crystal & symmetry & functional & formation energy [eV atom⁻¹] \\
\hline
K$_{2}$AlGaCl$_{8}$ & Fmm2 & ML-r2SCAN+rVV10 & -1.9 \\
olivine-type CaMgGeO$_{4}$ & - & ML-r2SCAN+U & -2.7 \\
Ga2Be & P-3m1 & ML-DFT-LDA & 0.1 \\
Ga$_{12}$(CN$_{2}$)$_{5}$ & C2/m & ML-r2SCAN meta-GGA & -0.2 \\
Y2AuSn3 & Fmmm & ML-r2SCAN meta-GGA & -0.6 \\
C$_{17}$H$_{15}$NO$_{4}$S & P$\bar{1}$ & ML-r2SCAN meta-GGA & -0.2 \\
Cs$_{5}$BiH$_{6}$Au$_{2}$ & Pmc2$_{1}$ & ML-r2SCAN meta-GGA & -0.3 \\
BiSc3Ge6Te12 & P-1 & ML-r2SCAN meta-GGA & -0.5 \\
ZrU$_{3}$Ta$_{2}$N$_{6}$ & Cmmm & ML-r2SCAN meta-GGA & -1.5 \\
TiTa$_{5}$Te$_{12}$ & P6/mmm & ML-r2SCAN meta-GGA & -0.5 \\
La$_{3}$O$_{4}$Br & P2$_{1}$/m & ML-r2SCAN meta-GGA & -3.5 \\
TbRhIn & P$\bar{6}$2m & ML-r2SCAN meta-GGA & -0.9 \\
C8H18Cu2I2N2 & P21/c & ML-r2SCAN+rVV10 & -0.2 \\
Ru3ZnGeIn & Amm2 & ML-r2SCAN meta-GGA & -0.1 \\
AcAg$_{4}$IrPt$_{2}$ & P6$_{3}$/mmc & ML-r2SCAN meta-GGA & -0.3 \\
Zr$_{8}$Sc$_{24}$Pd$_{3}$Pt & F222 & ML-r2SCAN meta-GGA & -0.2 \\
Rh$_{9}$Ga$_{4}$C$_{6}$ & P$\bar{3}$1m & ML-r2SCAN meta-GGA & -0.1 \\
SrCu$_{2}$BS$_{4}$ & I$\bar{4}$2m & ML-r2SCAN meta-GGA & -0.9 \\
La$_{4}$Si$_{4}$O$_{13}$ & P2$_{1}$ & ML-r2SCAN meta-GGA & -3.4 \\
Tl2RbBi2NbV2O12 & C2/c & ML-DFT (PBEsol) & -2.0 \\
Sb2SiSe5 & Cmc21 & ML-r2SCAN+rVV10 & -0.3 \\
C$_{18}$H$_{13}$NO$_{2}$ & P$\bar{1}$ & ML-HSE06 hybrid DFT & -0.1 \\
ZnP$_{2}$N$_{4}$ & I$\bar{4}$ & ML-r2SCAN+rVV10 & -0.6 \\
RaSrSiS$_{4}$ & P2$_{1}$/m & ML-r2SCAN+rVV10 & -1.9 \\